Calculated results with some random noise added

We ran approximate HSE06 on C on O's site next to Mg on Hf's site in HfO2 (Pca21) (remark: C_O–Mg_Hf(-2) has rearranged away from the named sites; the host may rearrange around C_O–Mg_Hf(-2)) and found that its transition level (-2/-4) above Ev is 3.78 eV.